Estimates, from a fitted model

For each compound: ML-estimated Debye temperature Θ_D [kelvin]; ML-estimated polycrystalline bulk modulus [GPa]; ML-estimated fusion temperature [K]; ML-estimated maximum zone-centre phonon frequency [THz]; ML-estimated hardness H [GPa]
Fe0.7Al0.3 is 480 136 1600 10.4 3.96
LaPt3Te is 200 123 1800 5.77 3.19
Cr0.009Sb0.84Ir0.891Se is 300 146 1800 7.73 10.1
Ba2SnRh2 is 180 53 1300 6.35 2.70
Re0.18Mo0.82 is 420 285 2600 7.54 4.44
Ba6BeCu2Pd2O13 is 330 104 1600 21.2 7.1
InMoAs is 280 112 1400 8.08 3.96
SrLiSn is 240 33.1 1200 9.28 2.18
Sn0.7Si0.3 is 260 57 690 10.5 3.64
GeCoP is 510 148 1200 12.0 8.6
Ge0.7Te0.3Sb2Ru is 270 106 1300 7.84 5.3
AgBe2GaS4 is 390 89 1400 16.4 4.61
Pd0.8Sb0.2 is 220 150 1300 5.93 3.12
EuSn2 is 190 44.8 1200 4.62 1.51
Ir2S2.94Se0.06 [No. 60] is 350 173 1600 13.5 9.6
La15Gd3AlBi9Sb is 170 55 1700 5.37 2.56